A fitted model's guesses for materials that may not exist (not calculations):

ScVNi2Sn2 in R3m, (0001) surface / an ML model of the study of adsorption in HSE06 (starting from r²SCAN+rVV10's structures) / adsorption energy E_ads of CO calculated with the HSE06 hybrid functional -2.1 eV
orthorhombic Ba5Sb4(001)/rhombohedral CdCN2(11-20) stack, fit 3 / ML-r²SCAN+rVV10 (remark: this method failed a lab check) / separation work 0.9 J m-2
β-In0.25Al0.75GaO3/β-Ga1.25Al0.75O3 heterostructure, coherently strained to (001)-oriented β-Al0.75Ga1.25O3 / an ML model of a dielectric-dependent hybrid + spin-orbit coupling (remark: this method failed a lab check) / VBO (β-Al0.75In0.25GaO3 relative to β-Al0.75Ga1.25O3) 0.1 eV
monoclinic Rh2As3Ga in Pm / ML-DFT-HSE06 / predicted band-gap energy 0.0 eV